Machine-learning estimates, not calculations

SiC (F-43m), Cr migration by the vacancy mechanism, 3C, on Si's site, paired with a vacancy of Si, charge -1 by surrogate HSE06 → migration barrier 4.43 eV
cubic NiSi2 (nickel disilicide) (Fm-3m), boron–vacancy pair moving on the nickel sublattice, fluorite-type by ML-predicted r2SCAN → migration barrier 2.71 eV
cubic ZnSe (zinc monoselenide) (F-43m), Pt_i migration, zinc-blende, q=+1 by ML-predicted HSE06 → migration barrier 0.41 eV
CaF2 (Fm-3m), I migration by the interstitial mechanism, fluorite-type, charge -1 by ML-HSE06 → migration barrier 1.37 eV
hexagonal ZnO (zinc monoxide) (P63mc), Re_i migration, wurtzite, q=0 by ML-estimated r2SCAN → migration barrier 1.05 eV
tetragonal TiO2 (titanium(IV) oxide) (I41/amd), Cr_i migration, anatase, q=+2 by estimated r2SCAN → migration barrier 1.01 eV
cubic MgO (magnesium monoxide) (Fm-3m), P_i migration, rock-salt, q=+5 by ML-HSE06 → migration barrier 3.38 eV
monoclinic HfZrO4 (hafnium zirconate) (Pc), Y_i migration, ordered ferroelectric, q=+3 by surrogate r2SCAN → migration barrier 2.37 eV
cubic ZnS (zinc(II) sulfide) (F-43m), Si_i migration, zinc-blende, q=+4 by estimated HSE06 → migration barrier 1.97 eV
cubic Sc2O3 (scandium(III) oxide) (Ia-3), chlorine–vacancy pair moving on the oxygen sublattice, bixbyite, q=+3 by ML-predicted r2SCAN → migration barrier 1.71 eV
trigonal La2O3 (lanthanum(III) oxide) (P-3m1), Ta_i migration, hexagonal, q=+2 by ML-estimated HSE06 → migration barrier 1.68 eV
cubic In2O3 (indium sesquioxide) (Ia-3), P_i migration, bixbyite, q=+3 by ML-predicted r2SCAN → migration barrier 1.61 eV
hexagonal WS2 (tungsten(IV) sulfide) (P63/mmc), Te_i migration, bulk 2H, q=-2 by surrogate HSE06 → migration barrier 1.27 eV
ZrO2 (P42/nmc), Co migration by the interstitial mechanism, tetragonal, charge 0 by surrogate r2SCAN → migration barrier 1.44 eV
cubic GaSb (gallium(III) antimonide) (F-43m), C_i migration, zinc-blende, q=-2 by estimated HSE06 → migration barrier 0.96 eV
SrTiO3 (I4/mcm), Al migration by the interstitial mechanism, tetragonal, charge +3 by ML-estimated r2SCAN → migration barrier 0.95 eV